Output of a DFT surrogate for real and hypothetical materials (not simulated directly):

Calculations on NbGe2 on AlN(10-10) with ML-r2SCAN with HSE06 band edges (remark: this method failed a lab check) yield a Schottky barrier to the conduction band of 2.38 eV. With ML-r2SCAN with HSE06 band edges, we obtain for PdSn on a β-Ga2O3(001) substrate (remark: this method failed a lab check) a Schottky barrier to the conduction band of 1.05 eV. Calculations on Hf3Si2 on an AlN(0001) substrate with ML-r2SCAN with HSE06 band edges (remark: this method failed a lab check) yield a Schottky barrier to the conduction band of 2.11 eV. With ML-r2SCAN with HSE06 band edges, we obtain for ScNi2Ga on GaP(001) (remark: this method failed a lab check) a Schottky barrier to the conduction band of 0.88 eV.